# Neural-network predictions for materials that may not exist (not simulated directly)

Formula  Symmetry  Method  Shear modulus μ [GPa]
orthorhombic GaCu3Ag4Pd6Rh2  Pmma, #51  ML-r²SCAN  47.6